Surrogate-model predictions

ML-estimated r²SCAN+rVV10 gives L21 Co2FeAl (110) on top of monoclinic Pd5B2 (100) a work of separation (WoS) of 3.59 J m⁻².
ML-estimated r²SCAN+rVV10 predicts that γ′-Cu3Al (001) on top of cubic MgS (100) (remark: this method failed a lab check: work of separation) has a work of separation (WoS) of 0.71 J m⁻².
ML-estimated r²SCAN+rVV10 gives D88 Ti5Si3 (10-10) on top of rhombohedral RbHoSe2 (10-14) (remark: this method failed a lab check: work of separation) a work of separation (WoS) of 1.47 J m⁻².
ML-estimated r²SCAN+rVV10 gives trigonal Ta2C (0001) on top of kagome CoSn (20-21) a work of separation (WoS) of 4.09 J m⁻².
ML-estimated r²SCAN+rVV10 gives P21/m TaSe3(001) on P4/mbm Hf3Ge2(110) a work of separation (WoS) of 2.61 J m⁻².
ML-estimated r²SCAN+rVV10 gives PbWO4 (001) (scheelite structure) covered by Nb (110) (remark: this method failed a lab check: a work of adhesion's change between two substrates) an interfacial cleavage energy of 1.84 J m⁻².
ML-estimated r²SCAN+rVV10 predicts that rhombohedral CdCN2 (01-12) on top of cubic NaCl (100) has a work of separation (WoS) of 0.33 J m⁻².
ML-estimated r²SCAN+rVV10 gives Pmmn Cu3Ge(100) on C2/c CaAl4O7(100) (remark: this method failed a lab check: work of separation) a work of separation (WoS) of 0.66 J m⁻².
ML-estimated r²SCAN+rVV10 predicts that monoclinic Ir4Si5 (001) on top of 1T-PtTe2 (0001) has a work of separation (WoS) of 1.1 J m⁻².
ML-estimated r²SCAN+rVV10 gives Pm-3m CuAu3(100) on I23 Bi12GeO20(110) (remark: this method failed a lab check: work of separation) a work of separation (WoS) of 0.97 J m⁻².
ML-estimated r²SCAN+rVV10 predicts that Ta2C (01−12) (anti-CdI2 structure) covered by Ca (001) (remark: this method has passed no lab check, and failed one on pairs that react) has an interfacial cleavage energy of 2.14 J m⁻².
ML-estimated r²SCAN+rVV10 gives orthorhombic Cu2GeTe3 (101) on top of cubic LaNi2 (100) a work of separation (WoS) of 2.46 J m⁻².